Task: estimate the ML-r²SCAN+U result for LuSrO3 (P21/c, #14).
Answer: orientation-averaged linear expansion coefficient α(300 K) 9.0 10⁻⁶/K

Task: estimate the ML-r²SCAN result for ZrTi7Si4Ge4 (P4/nmm).
Answer: orientation-averaged linear expansion coefficient α(300 K) 9.2 10⁻⁶/K